Values estimated by a neural network for known or invented materials

ML-r²SCAN+rVV10 run on Cs3AlGa11AsO19 in Pm-3m finished: predicted direct gap E_g,dir with spin-orbit coupling included = 2.2 eV